Machine-learning estimates for possibly hypothetical materials (not simulated directly)

Sn3Ge2Pt20 (P4/nmm, No. 129) was studied in ML-DFT (r2SCAN), where its E_form equals -0.3 eV atom⁻¹.
Y3IrMn(151) surface (Cmcm, No. 63) was studied in ML-RPBE, where its RPBE adsorption energy of O equals -2.9 eV.
Cu3In5Mg3GeTe13 (Cm, No. 8) (temperature: 300) was studied in ML-r²SCAN+rVV10, where its r2SCAN-BTE orientationally averaged lattice thermal conductivity at 300 K in the isotopically pure limit equals 2.1 W/m-K.
Within ML-r²SCAN+rVV10, cubic Rb2O(100) with an A15 Cr3Si(111) overlayer (remark: this method failed a lab check) is found to have a separation work of 1.0 J m⁻².
TaTe2 (I-43m, No. 217) was studied in ML-r²SCAN+rVV10, where its mean linear CTE at 300 K equals 12 10⁻⁶/K.
AgNb3(110) surface (Pm-3n, No. 223) was studied in ML-DFT (r2SCAN), where its surface energy γ equals 2.3 J m⁻².
Within ML-r²SCAN+rVV10, the (011) surface of CuScSnSeS2 (Cmcm) is found to have an ionization potential of 5.0 eV.
InNaTe2(101) surface (C2, No. 5) was studied in ML-DFT (r2SCAN), where its ionization potential equals 5.4 eV.
Rh and Zn on each other's sites in ZnRh (P4/mmm) (charge: 0) was studied in ML-DFT (r2SCAN), where its ΔE for site exchange of a nearby atom pair equals 1.2 eV.
Within ML-DFT (r2SCAN), MnMg3O4 (Cmmm, No. 65) is found to have an effective hole mass of 4 m₀.
Within ML-r²SCAN+rVV10 with HSE06 band edges, rock-salt PaAs(100) deposited on tetragonal Sr2ZnN2(110) (remark: this method failed a lab check) is found to have a Schottky barrier height for electrons of 0.0 eV.
Within ML-r²SCAN+rVV10, In11CdMgBa3 (C2, No. 5) is found to have a K_0 of 41 GPa.
Within ML-r²SCAN+rVV10 with HSE06 band edges, a Sn(100)/Sr2TiO4(001) stack is found to have a Schottky barrier height for electrons of 0.3 eV.
Within ML-DFT (r2SCAN), Sr3CaF8 (I4/mmm) is found to have a m_e* of 0.6 m₀.
Within ML-r²SCAN+rVV10, the single-layer ZrS3/Zn(0001) interface is found to have an energy per unit area to separate the interface into unrelaxed slabs of 0.4 J m⁻².
Within ML-DFT (r2SCAN), NaTiO5P (P2_1/c, No. 14) is found to have an effective hole mass of 5 m₀.
PbTc2TlNa4(11-20) surface (P3m1, No. 156) was studied in ML-RPBE, where its RPBE adsorption energy of H equals -0.4 eV.
Sr2(H2PSe3)2(C2Se4) (C2/c, No. 15) was studied in ML-r²SCAN+rVV10, where its shear modulus μ equals 9 GPa.
Within ML-DFT (r2SCAN), the a-SiO2/a-HfO2 heterostructure with a ternary oxide interlayer of 75 cation% Al and 25 cation% Pa (remark: a learned potential made the glass; this method failed a lab check; the HfO2 is largely crystalline) is found to have a threshold voltage shift of 0.11 V.
N on O's site in K2TeO3 (P-3) (in the growth that favours it most) was studied in ML-r²SCAN with HSE06 band edges (remark: further charges may be stable), where its defect formation energy at mid-gap equals 3.7 eV.
Within ML-r²SCAN+rVV10 with HSE06 band edges, monolayer α-In2Se3 (tetrahedral In down) on HfN(100) (remark: this method failed a lab check) is found to have a Schottky barrier height for electrons of 0.0 eV.
Fm-3m Al(111) on Pmc21 AlInN2(100) [wurtzite (11-20)] was studied in ML-r²SCAN+rVV10 with HSE06 band edges (remark: this method failed a lab check), where its Schottky barrier height for electrons equals 0.4 eV.
Within ML-r²SCAN+rVV10, monolayer WSSe (Se side down) on TaN(100) is found to have an energy per unit area to separate the interface into unrelaxed slabs of 1.0 J m⁻².
P-3m1 Pr2O2S(0001) on P63/mmc WSe2(0001) was studied in ML-r²SCAN+rVV10 with HSE06 band edges (remark: 4f levels left out), where its valence band offset (Pr2O2S relative to WSe2) equals -0.7 eV.